All values below are estimates from a machine-learned model of what the named method would give, not calculations or measurements. Some random noise has been added.

The predicted work of separation (relaxed separated slabs minus the joined interface, per unit area, with the impurity on its preferred side) for Al(001) on ZrO2(100) (polar orthorhombic hafnia structure) with 1.1e15 Si atoms per square centimetre between them (remark: this method failed a lab check: a work of adhesion's change between two substrates), using surrogate r2SCAN+rVV10, is about 1.10 J/m2.
Using surrogate r2SCAN, we find that the relaxed separation work for the TiN(001)/NiGe(210) (MnP structure) boundary decorated with N at 0.58 monolayer coverage (remark: not checked against measurements) is about 0.3 J/m².
The surrogate HSE06 prediction for the defect binding energy (pair and separate parts all uncharged, positive means bound) of the nearest-neighbour configuration of Co at a site normally held by Sn and substitutional Nb on the Sn site in SnO2 is about 2.66 eV.
System: Co on the Be sublattice as a nearest neighbour of a single B atom replacing Be in BeO (P63mc); functional: surrogate HSE06; binding energy (neutral pair relative to its separate neutral parts, positive if bound): 2.2 eV.
For a system consisting of the Sc interstitial sitting between the Sb film and the Si(001) surface (remark: an idealized interface), the surrogate r2SCAN minimum segregation energy (interface minus semiconductor interior, at the most favourable site) is -2.27 eV.
Here the total neutral-cluster binding energy for the vacancy-dopant cluster Ge2N2V in Si is given by surrogate HSE06 as about 5.9 eV.
The surrogate HSE06 prediction for the neutral complex binding energy of the nearest-neighbour configuration of the Br-on-N substitution and interstitial Ag in BN (P63/mmc) is 2.19 eV.
Here the segregation energy (negative when the best interface site is more stable than a site inside the semiconductor) for SrGe on Si(110) with a single B interstitial at the interface (remark: an idealized interface) is given by surrogate r2SCAN as -3.4 eV.
If surrogate HSE06 is used for Ga substituting for Hf paired with Te substituting for O at nearest-neighbour distance in hafnon, HfSiO4, the resulting pair binding energy (energy of the isolated neutral defects minus that of the neutral pair) is 3.15 eV.
For a pair of adjacent defects in bixbyite Sc2O3 comprising one Re atom in place of a host Sc atom and a single N interstitial, the complex binding energy (sum of the two neutral formation energies minus that of the neutral pair) at the surrogate HSE06 level of theory is 2.6 eV.
According to surrogate HSE06, the binding energy (separated minus paired, all defects neutral) for one Bi atom in place of a host Ge atom adjacent to Hf at an interstitial site in SiGe, ordered as zinc blende (the real alloy is random) equals 0.6 eV.
In the surrogate r2SCAN+rVV10 description of W(110) on aluminium diboride-type ScB2(10-11) with N impurities at 2.4e14 cm⁻² between them (remark: this method has passed no lab check, and failed one on pairs that react), the relaxed separation work (lower of the values for leaving the impurity on the film or on the substrate) is 4.01 J/m².
Result for a single Hf atom replacing W directly beside the C_Se substitutional defect in monolayer WSe2, surrogate HSE06 level, binding energy (neutral pair relative to its separate neutral parts, positive if bound): 1.0 eV.
Going by surrogate HSE06, the neutral-pair binding energy (positive when the pair is more stable than its separate neutral parts) for one Cd atom in place of a host Si atom paired with substitutional Ta on the Si site at nearest-neighbour distance in β-Si3N4 should be 4.8 eV.
The entry for substitutional Cr on the In site paired with the As_O substitutional defect at nearest-neighbour distance in InGaZnO4 records the surrogate HSE06 pair binding energy (energy of the isolated neutral defects minus that of the neutral pair) as 0.2 eV.
Result for a substitutional Ge atom at the plane of contact between NbCo2Ga and Si(001) (remark: an idealized interface), surrogate r2SCAN level, dopant segregation energy (best interface site relative to the semiconductor interior, negative if the interface is preferred): about -1.0 eV.
Applied to a defect pair in wurtzite ZnO with La on the Zn sublattice next to an interstitial Al atom, surrogate HSE06 gives the binding energy (cost of moving the two defects far apart, all species neutral) as -0.1 eV.
The surrogate HSE06 pair dissociation energy (energy needed to split the neutral pair into isolated neutral defects) for one Y atom in place of a host Sc atom and the Ru interstitial on neighbouring sites in Sc2O3 is about 0.6 eV.
